These calculated values have been blurred a little, so none is exact.

Modelling the H-Na pair (H_i–Na_Zn) in wurtzite ZnO (remark: a level of Na_Zn may be missing) with approximate HSE06, one finds that the E_bind for Fermi energy at the valence band edge (energy cost of separating the pair) is about 0.4 eV.
If approximate HSE06 is used for the Sr-Al pair (SrZr–AlZr) in baddeleyite (ZrO2), the resulting E_bind for Fermi energy at mid-gap (energy cost of separating the pair) is 0.4 eV.
The approximate HSE06 functional places the E_bind for Re_W⁰ + v_S⁰ -> (Re_W-v_S)⁰ (energy cost of separating the pair) for the vacancy-Re pair (VS–ReW) in 2H-WS2 (remark: the donor level of Re_W is probably too deep) at 1.20 eV.
In this work, the E_bind for Fermi energy at the conduction band edge (energy cost of separating the pair) for the O-N pair (O_i–N_C) in 4H-SiC (P63mc) at the approximate HSE06 level is about 1.4 eV.
The E_bind for Al_Sc⁰ + v_O¹⁺ -> (Al_Sc-v_O)¹⁺ (energy cost of separating the pair) for the vacancy-Al pair (VO–AlSc) in cubic Sc2O3, according to approximate PBE0, is 0.04 eV.
Property: E_bind for N_O⁰ + Zn_Sn⁰ -> (N_O-Zn_Sn)⁰ (energy cost of separating the pair); system: the Zn-N pair (ZnSn–NO) in rutile SnO2; approximate PBE0 value: about 2.11 eV.
If approximate r²SCAN is used for the vacancy-Cl pair (VSe–ClSe) in 2H-WSe2, the resulting E_bind for Cl_Se¹⁺ + v_Se⁰ -> (Cl_Se-v_Se)¹⁺ (energy cost of separating the pair) is -0.1 eV.
The approximate r²SCAN value of the E_bind for Ge_Al¹⁻ + Si_Al¹⁺ -> (Ge_Al-Si_Al)⁰ (energy cost of separating the pair) for the Si-Ge pair (SiAl–GeAl) in alpha-Al2O3 (R-3c) is about 0.43 eV.
We report the approximate PBE0 E_bind for Hf_Al¹⁺ + v_O²⁺ -> (Hf_Al-v_O)³⁺ (energy cost of separating the pair) for the vacancy-Hf pair (VO–HfAl) in rhombohedral perovskite LaAlO3 as -1.04 eV.
For the P-Ge pair (PC–GeSi) in 4H-SiC (P63mc), the E_bind for Fermi energy at mid-gap (energy cost of separating the pair) at the approximate HSE06 level of theory is about -0.34 eV.
We report the approximate HSE06 E_bind for Fermi energy at mid-gap (energy cost of separating the pair) for Al on Zn's site next to a vacancy of Zn in InGaZnO4 (P2/m, an ordered alloy) as about 0.9 eV.
What does approximate HSE06 give for the E_bind for Fermi energy at the conduction band edge (energy cost of separating the pair) of Ca on Ga's site next to Ge on Ga's site in wurtzite GaN (P63mc)? 0.74 eV.
System: the Mg-La pair (MgHf–LaHf) in monoclinic HfO2; functional: approximate HSE06; E_bind for La_Hf¹⁻ + Mg_Hf²⁻ -> (La_Hf-Mg_Hf)³⁻ (energy cost of separating the pair): about 0.04 eV.
For the Zr-Mg pair (ZrAl–MgAl) in wurtzite AlN (P63mc), the E_bind for Mg_Al⁰ + Zr_Al¹⁺ -> (Mg_Al-Zr_Al)¹⁺ (energy cost of separating the pair) expected from approximate HSE06 is about 0.05 eV.
In the case of Al on Hf's site next to N on O's site in HfZrO4 (Pc, an ordered alloy) (remark: the host may rearrange around Al_Hf–N_O(+6); Al_Hf–N_O(+6) may not be converged; the host may rearrange around Al_Hf(+1); the host may rearrange around N_O(+5); N_O(+5) may not be converged), the E_bind for Al_Hf¹⁺ + N_O⁵⁺ -> (Al_Hf-N_O)⁶⁺ (energy cost of separating the pair) from approximate PBE0 is about 3.37 eV.
Checked the approximate HSE06 E_bind for Be_B¹⁻ + N_B⁰ -> (Be_B-N_B)¹⁻ (energy cost of separating the pair) for the N-Be pair (NB–BeB) in hexagonal BN and got about 0.05 eV.
The E_bind for v_Al¹⁻ + H_i¹⁻ -> (v_Al-H_i)²⁻ (energy cost of separating the pair) obtained with approximate HSE06 for the H-vacancy pair (H_i–v_Al) in zinc-blende AlAs (F-43m) (remark: v_Al–H_i can rearrange into a lower defect; v_Al can rearrange into a lower defect) is 2.57 eV.
The short answer is that the approximate HSE06 E_bind for Fermi level at the host's own trapped hole's level (energy cost of separating the pair) for the N-Hf pair (NO–HfY) in cubic Y2O3 (remark: Hf_Y–N_O(+5) may not be converged) is -0.89 eV.
